Estimated by a model fitted to DFT

Formula & Functional & Remark & Work of separation [J/m²] \\
\hline
Cd(0001)/MgB₂(101̄1) interface & ML-estimated r2SCAN+rVV10 & this method has passed no lab check, and failed one on pairs that react & 1.22 \\
Rb₂SnCl₆(111) [Fm3̄m] on a RuAs₂(001) [Pnnm] substrate & ML-estimated r2SCAN+rVV10 & - & 0.65 \\
ScB₂(101̄1) [P6/mmm] on a BaBiO₃(111) [C2/m] substrate & ML-estimated r2SCAN+rVV10 & this method failed a lab check: work of separation & 4.18 \\
Im-3m Mo(111) on Pm-3m LaB6(111) & ML-estimated r2SCAN+rVV10 & - & 2.93 \\